The numbers that follow are not calculations or measurements: all are machine-learned estimates of what the specified method would give. Some random noise has been added.

In the estimated r2SCAN+rVV10 description of an overlayer of cobalt(0001) on Al-terminated Ti2AlN(0001) with 7.3e14 atoms/cm² of aluminum at the buried interface (remark: this method has passed no lab check, and failed one on pairs that react), the work of separation after relaxation is 1.9 J/m^2.
What does estimated DFT-r2SCAN give for the best-site segregation energy (interface minus semiconductor interior) of an extra silver atom between lattice sites at the junction of Hf3Si2 and silicon(100) (remark: an idealized interface)? -2.0 eV.
In estimated DFT-HSE06, the stepwise interstitial binding energy associated with a vacancy whose nearest neighbours include three S in α-germanium with the ruthenium interstitial attached (remark: all defects neutral) is about 2.06 eV.
Entry for the Te_O–Mo_Hf center in m-HfO2: estimated DFT-HSE06 binding energy Eb for neutral defects (positive = bound) = 1.7 eV.
For the relaxed interfacial work of separation for molybdenum dioxide (100) coated with palladium(001), with 1.10 ML of phosphorus at the boundary (remark: this method has passed no lab check, and failed one on pairs that react), the estimated r2SCAN+rVV10 value is 1.22 J/m^2.
According to estimated DFT-HSE06, the pairing energy for neutral defects (isolated defects minus complex) for a complex of substitutional Si on the Te site and substitutional Bi on the Te site in CdTe equals about 0.2 eV.
The estimated DFT-HSE06 number for the binding energy (positive if they attract) (between neutral defects) of the V<sub>Ge</sub>-Be<sub>Ge</sub> associate in quartz-type GeO<sub>2</sub> is 3.5 eV.
The estimated DFT-HSE06 number for the pairing energy (isolated neutral defects minus neutral pair, positive if bound) of a defect pair in monolayer tungsten disulfide with a single fluorine adatom next to the La_W substitutional defect is 1.7 eV.
Using estimated DFT-HSE06, we find that the binding energy of the complex (neutral pair from neutral constituents, isolated defects minus complex) for Cr on Si's site next to interstitial Zn in zinc-blende SiGe (F-43m, an ordered alloy) is 2.1 eV.
Estimated DFT-HSE06 predicts the binding energy (energy released on pairing) for neutral pair from neutral constituents for vanadium on a lattice site paired with Al on a lattice site in Ge to be about 0.6 eV.
In the estimated DFT-r2SCAN description of the tungsten(110)/lanthanum oxyorthosilicate (-101) junction incorporating 3.5e14 atoms/cm² of oxygen (remark: not checked against measurements), the work of separation (relaxed separated slabs minus the joined interface, per unit area, with the impurity on its preferred side) is 0.83 J/m^2.
